Approximate values: calculated results with some random noise added.

Within approximate hybrid DFT (HSE06), the binding energy for neutral defects (> 0 is attractive) for a defect pair of a Li interstitial defect and a Sc-for-Ga substitution in wurtzite gallium(III) nitride comes to 0.00 eV.
For reference, the approximate hybrid DFT (HSE06) (2+/+) thermodynamic transition level below the conduction band edge for a defect pair of a N interstitial and a H interstitial defect in wurtzite aluminium nitride is about 5.4 eV.
Within the approximate DFT (r2SCAN) approximation, the migration barrier ΔEm in all three dimensions (upper limit) for interstitial Co diffusion in ordered ferroelectric hafnium zirconate (Pc, #7, neutral charge state, unpaired electrons: 1) takes the value about 3.41 eV.
If you need the solute-vacancy binding energy (positive when binding is favorable) for diffusion of the Ru_Nb-Va_Nb complex in bcc niobium metal (Im-3m, #229), approximate DFT (r2SCAN) gives 0.18 eV.
The approximate DFT (r2SCAN) value of the 3D migration barrier for interstitial Au diffusion in tetragonal strontium titanium oxide (I4/mcm, #140, 3+ charge state) (remark: r2SCAN's barrier changed by -0.31 eV from the smaller supercell to the larger, so it may not be converged in the cell's size) is about 3.0 eV.
Approximate DFT (r2SCAN) lowest total energy found for defects 5.91 Å apart minus that of the nearest pair in the -2 charge state for a defect pair of a Zn-for-In substitution and a Cd-for-In substitution in zinc-blende indium(III) phosphide (F-43m, #216): -0.3 eV.
Entry for a defect pair of a F-for-S substitution and a F-for-S substitution in 2H-molybdenum(IV) sulfide: approximate hybrid DFT (HSE06) binding energy for neutral defects (> 0 is attractive) = about 0.1 eV.
The short answer is that the approximate hybrid DFT (HSE06) binding energy for neutral defects (> 0 is attractive) for a defect pair of a N interstitial and a H interstitial defect in wurtzite gallium(III) nitride is 3.17 eV.
